{"formula": "PtBrCl", "sg": "P21/c", "xc": "ML-r2SCAN + SOC", "bandgap (r2SCAN, SOC included) [eV]": 1.46}
{"formula": "Sr2Hf5Cu", "sg": "I4/mmm, #139", "xc": "ML-r2SCAN", "inverse volume compressibility [GPa]": 49}